Estimates, from a fitted model

ML-estimated melting temperature T_m [kelvin]:
Ga4C3 1389
Pr26Al9Ru8 1032
TbAlMo3Ir 2054
ClF [P21/c] 178
YNiGa 1399
BaI3Na 801
K5GeP3 1011
Ca0.3Sr0.7F2 1590
Ba2Re3As2H3O19 922
Cu0.1Hf0.9Se2Zr0.1 1649
Cs3MnCl5 814
La0.25Ce0.75H0.92Cl2 1153
LaAg2 1154
K3TlBr6 648
InF2 774
PO2 613
K3ScCl6 954
Cs2Re3S4Cl3 883
Zn2Sn [Fm-3m] 605
SrLa2BaS5 1876
Sn0.9Au0.1 518
Hf5In3 1891
TiRe2 2805
ZrAu 1896